Task: estimate the ML-r2SCANh result for trigonal lanthanum gallium silicate (La₃Ga₅SiO₁₄) (P3).
Answer: ε_inf 3.54